Machine-learning estimates, not calculations

wurtzite ZnO in P63mc, Li on Zn's site next to Y on Zn's site by ML-HSE06 => association energy (isolated defects minus complex) for (Li_Zn–Y_Zn)[0] from Li_Zn[-] + Y_Zn[+] 0.62 eV
hexagonal La2O3 in P-3m1, Be on La's site next to interstitial Be by ML-estimated HSE06 => association energy (isolated defects minus complex) for EF at midgap 1.33 eV
zinc-blende gallium monophosphide in #216, Al_Ga–La_Ga complex by ML-HSE06 => association energy (isolated defects minus complex) for (Al_Ga–La_Ga)[0] from Al_Ga[0] + La_Ga[0] 0.06 eV
tetragonal SrTiO3 in I4/mcm, Ga on Ti's site next to a vacancy of O by estimated HSE06 => association energy (isolated defects minus complex) for (Ga_Ti–V_O)[2+] from Ga_Ti[0] + V_O[2+] 0.33 eV
3C-carborundum in #216, In_C–S_Si complex by ML-HSE06 => association energy (isolated defects minus complex) for (In_C–S_Si)[2+] from In_C[0] + S_Si[2+] 1.37 eV
wurtzite AlN in P63mc, Y on Al's site next to Zn on Al's site by ML-predicted HSE06 => association energy (isolated defects minus complex) for neutral defects 0.16 eV
2H-tungsten(IV) selenide in #194, C_W–Ga_W complex by ML-estimated HSE06 => association energy (isolated defects minus complex) for (C_W–Ga_W)[-] from C_W[0] + Ga_W[-] 0.43 eV
α-quartz silicon(IV) oxide, Al_Si–Cd_Si complex by estimated HSE06 => association energy (isolated defects minus complex) for (Al_Si–Cd_Si)[+] from Al_Si[0] + Cd_Si[+] 1.17 eV
o-hafnium(IV) oxide in #29, Li_Hf–W_Hf complex by estimated HSE06 => association energy (isolated defects minus complex) for (Li_Hf–W_Hf)[6-] from Li_Hf[3-] + W_Hf[3-] -1.14 eV
zircon (ZrSiO4), P_Si–Na_i complex by estimated HSE06 => association energy (isolated defects minus complex) for (P_Si–Na_i)[2-] from P_Si[-] + Na_i[-] 1.42 eV
wurtzite beryllium monoxide, Cd_Be–In_Be complex by ML-estimated HSE06 => association energy (isolated defects minus complex) for neutral defects 0.21 eV
wurtzite gallium mononitride, K_Ga–F_i complex by surrogate HSE06 => association energy (isolated defects minus complex) for (K_Ga–F_i)[0] from K_Ga[0] + F_i[0] 1.7 eV